Surrogate-model predictions

Formula, Symmetry, System, Theory, Result
α-Al2O3, -, mobile interstitial C with charge +2, ML-estimated r2SCAN, hopping barrier for long-range diffusion 2.56 eV
HfO2, P21/c, "diffusing Sc interstitials [+3], monoclinic", ML-r2SCAN, migration barrier 2.48 eV
YF3, Pnma, "Te interstitial in the +2 charge state, orthorhombic", surrogate HSE06, energy barrier for diffusion (excluding formation) 1.3 eV
LiTaO3, R3c, "mobile interstitial Ca [+2], rhombohedral", ML-estimated r2SCAN, energy barrier for diffusion (excluding formation) 1.75 eV
ZnTe, F-43m, "migration of interstitial Mn, zinc-blende, charge +1", ML-estimated HSE06, migration barrier 0.5 eV
SiC, F-43m, "Nb migration by the vacancy mechanism, 3C, on C's site, paired with a vacancy of C, charge +4", surrogate HSE06, energy barrier for diffusion (excluding formation) 6.03 eV
BAs, F-43m, "migration of interstitial Ge, zinc-blende, charge +2", estimated r2SCAN, diffusion barrier 1.91 eV
tetragonal ZrO2, -, Sn_Zr–V_Zr complex in the -4 charge state, estimated HSE06, rate-limiting migration barrier 3.02 eV
SnO, -, "interstitially diffusing Fe [+2], tetragonal", surrogate HSE06, activation energy for migration 0.51 eV
YOF, R-3m, "S migration by the interstitial mechanism, rhombohedral, charge +2", ML-estimated HSE06, diffusion barrier 1.51 eV
GaP, F-43m, "vacancy-assisted O on P sites (with V_P) with charge +2, zinc-blende", ML-estimated HSE06, long-range migration barrier 2.73 eV
In2O3, -, "interstitial Pd atom with charge 0, bixbyite", ML-r2SCAN, long-range migration barrier 0.79 eV
AlAs, F-43m, "interstitial Ni [+2], zinc-blende", surrogate HSE06, migration barrier 0.76 eV
wurtzite AlN, -, Fe interstitial with charge +1, ML-estimated r2SCAN, migration barrier 1.22 eV
Si2N2O, Cmc21, "I_N + V_N complex in charge state +1, orthorhombic", ML-HSE06, energy barrier for diffusion (excluding formation) 4.85 eV
ZrSiO4, I41/amd, "In atom at an interstitial site with charge +1, zircon-type", ML-estimated HSE06, migration energy 0.23 eV